Estimates for ideal, clean interfaces

[ML-estimated r2SCAN+rVV10] Pd(001) on SiO2(100) (rutile structure) (remark: this method failed a lab check: a work of adhesion's change between two substrates): W_sep = 0.52 J m-2
[ML-estimated r2SCAN+rVV10] Al4C3(0001)/Bi2TeO5(100): W_sep = 0.96 J m-2
[ML-estimated r2SCAN+rVV10] FePd(101)/CuBS2(110) (remark: this method failed a lab check: work of separation): W_sep = 1.55 J m-2
[ML-estimated r2SCAN+rVV10] NiSb(10-11)/As(0001): W_sep = 1.19 J m-2
[ML-estimated r2SCAN+rVV10] CoGa(110)/LaLuO3(100) (remark: this method failed a lab check: work of separation): W_sep = 1.41 J m-2
[ML-estimated r2SCAN+rVV10] Al5C3N(0001)/Nd2O3(0001): W_sep = 0.99 J m-2
[ML-estimated r2SCAN+rVV10] NdZn(110)/Li(100): W_sep = 1.35 J m-2
[ML-estimated r2SCAN+rVV10] Be(0001) on Y2SiO5(−111) (X2 oxyorthosilicate structure) (remark: this method failed a lab check: a work of adhesion's change between two substrates): W_sep = 1.27 J m-2
[ML-estimated r2SCAN+rVV10] PrB6(111)/In(101): W_sep = 1.06 J m-2
[ML-estimated r2SCAN+rVV10] Nb3Ge(100)/Nb5Si3(100): W_sep = 4.6 J m-2
[ML-estimated r2SCAN+rVV10] HfSi(001)/BaTiSi3O9(0001) (remark: this method failed a lab check: work of separation): W_sep = 1.66 J m-2
[ML-estimated r2SCAN+rVV10] TiB2(10-12)/ZnCr2O4(100) (remark: this method failed a lab check: work of separation): W_sep = 4 J m-2
[ML-estimated r2SCAN+rVV10] MoSi2(110)/YMg(110): W_sep = 2.78 J m-2
[ML-estimated r2SCAN+rVV10] ZrIr3(111)/YCu5(10-10): W_sep = 3.82 J m-2
[ML-estimated r2SCAN+rVV10] NiSi(011)/Li2ZrF6(10-11) (remark: this method failed a lab check: work of separation): W_sep = 0.34 J m-2
[ML-estimated r2SCAN+rVV10] SrMg2N2(10-11)/ScTaO4(110): W_sep = 1.3 J m-2